# Predictions of a model fitted to DFT for materials that may not exist (not first-principles results)

Task: estimate the ML-DFT (r2SCAN) result for amorphous Si<sub>0.88</sub>Sc<sub>0.12</sub>O<sub>1.69</sub>N<sub>0.17</sub> (remark: a learned potential made the glass).
Answer: estimated E<sub>gap</sub> (incl. tail states) 3.82 eV

Task: estimate the ML-r2SCAN+D3 result for amorphous Te<sub>72</sub>Ge<sub>22</sub>Mg<sub>6</sub> (remark: a learned potential made the glass).
Answer: estimated bandgap without tail states 0.97 eV

Q: What does ML-r2SCAN+D3 give for amorphous Se<sub>49</sub>Ge<sub>43</sub>Si<sub>8</sub> (remark: a learned potential made the glass)?
A: The estimated bandgap without tail states is 1.50 eV.

Task: estimate the ML-DFT (r2SCAN) result for amorphous Mg58Al42 oxide (remark: a learned potential made the glass).
Answer: estimated E<sub>gap</sub> (incl. tail states) 3.58 eV

Task: estimate the ML-hybrid DFT (HSE06) result for amorphous Si38Sr29Dy23Ta10 oxide (remark: a learned potential made the glass).
Answer: estimated E<sub>gap</sub> (incl. tail states) 5.33 eV

Task: estimate the ML-hybrid DFT (HSE06) result for amorphous As<sub>30</sub>Ge<sub>10</sub>S<sub>60</sub> (remark: a learned potential made the glass).
Answer: estimated bandgap without tail states 2.84 eV

Q: What does ML-hybrid DFT (HSE06) give for amorphous MgO-Ta<sub>2</sub>O<sub>5</sub>-Sc<sub>2</sub>O<sub>3</sub> (molar ratio 74.2:23.9:1.9) (remark: a learned potential made the glass)?
A: The estimated E<sub>gap</sub> (incl. tail states) is 4.97 eV.

Task: estimate the ML-DFT (r2SCAN) result for amorphous Si79Sr13Y8 oxide (remark: a learned potential made the glass).
Answer: estimated E<sub>gap</sub> (incl. tail states) 4.56 eV

Q: What does ML-hybrid DFT (HSE06) give for amorphous Se<sub>84</sub>As<sub>12</sub>Si<sub>4</sub> (remark: a learned potential made the glass)?
A: The estimated bandgap without tail states is 2.23 eV.

Q: What does ML-DFT (r2SCAN) give for amorphous Al<sub>2</sub>O<sub>3</sub>-La<sub>2</sub>O<sub>3</sub>-SiO<sub>2</sub>-TiO<sub>2</sub> (molar ratio 30.8:19.5:36.1:13.5) (remark: a learned potential made the glass)?
A: The estimated E<sub>gap</sub> (incl. tail states) is 3.58 eV.

Task: estimate the ML-hybrid DFT (HSE06) result for amorphous Se<sub>47</sub>Ge<sub>27</sub>Si<sub>13</sub>Te<sub>13</sub> (remark: a learned potential made the glass).
Answer: estimated bandgap without tail states 1.99 eV

Q: What does ML-hybrid DFT (HSE06) give for amorphous Mg54Si46 oxide (remark: a learned potential made the glass)?
A: The estimated E<sub>gap</sub> (incl. tail states) is 5.34 eV.

Task: estimate the ML-hybrid DFT (HSE06) result for melt-quenched amorphous Mg₂₄Si₁₉.₁Sc₁.₃O₃₇.₇N₁₇.₈ (remark: a learned potential made the glass).
Answer: estimated E<sub>gap</sub> (incl. tail states) 4.07 eV

Q: What does ML-DFT (r2SCAN) give for amorphous SiO<sub>2</sub>-Y<sub>2</sub>O<sub>3</sub>-Al<sub>2</sub>O<sub>3</sub> (molar ratio 75.8:17.4:6.8) (remark: a learned potential made the glass)?
A: The estimated E<sub>gap</sub> (incl. tail states) is 4.71 eV.

Task: estimate the ML-hybrid DFT (HSE06) result for amorphous Ge15As10Te47S28 (remark: a learned potential made the glass).
Answer: estimated bandgap without tail states 1.67 eV

Task: estimate the ML-hybrid DFT (HSE06) result for melt-quenched amorphous Si₂₆.₂Y₉.₇O₅₈.₃N₅.₈ (remark: a learned potential made the glass).
Answer: estimated E<sub>gap</sub> (incl. tail states) 5.08 eV